According to ML-r2SCAN, AlAu2 (space group Fd-3m) has an interband ε2 (1.5 eV) of 31.5.
According to ML-r2SCAN, HfNbSe (space group P4/nmm) has an interband ε2 (1.5 eV) of 16.0.
At the ML-r2SCAN level, YScRh₂Al₄ (space group Amm2) shows an interband ε2 (1.5 eV) of 21.6.
According to ML-r2SCAN, In2As2Te5 (space group P-3m1) has an interband ε2 (1.5 eV) of 45.4.
At the ML-r2SCAN level, Mg₂ScNi₆ (space group P6/mmm) shows an interband ε2 (1.5 eV) of 28.2.
According to ML-r2SCAN, Al₃Fe₈SiAu₆ (space group C2) has an interband ε2 (1.5 eV) of 25.0.
At the ML-r2SCAN level, Y₂Au₃Ga (space group Fmmm) shows an interband ε2 (1.5 eV) of 17.2.
At the ML-r2SCAN level, La₂InY₃Ga₄ (space group P-4m2) shows an interband ε2 (1.5 eV) of 27.5.
At the ML-r2SCAN level, YPt₃Zn₂ (space group C2/m) shows an interband ε2 (1.5 eV) of 26.6.
At the ML-r2SCAN level, La₆Sc₆SiGeAs₄Se₆ (space group C2/m) shows an interband ε2 (1.5 eV) of 5.24.
At the ML-r2SCAN level, Sc₂₄TaNi (space group I4/mmm) shows an interband ε2 (1.5 eV) of 21.1.
According to ML-r2SCAN, Ru₂Nb₂C₃ (space group C2/m) has an interband ε2 (1.5 eV) of 29.2.
At the ML-r2SCAN level, AlVZnIn (space group Pmmm) shows an interband ε2 (1.5 eV) of 24.6.
At the ML-r²SCAN+rVV10 level, BaCa₂Al₂Sb₄ (space group C2/m) shows an interband ε2 (1.5 eV) of 4.98.
According to ML-r2SCAN, Sc₂CoSi₃ (space group Fmmm) has an interband ε2 (1.5 eV) of 19.9.
At the ML-r2SCAN level, Zr₂MoIr (space group Fm-3m) shows an interband ε2 (1.5 eV) of 23.9.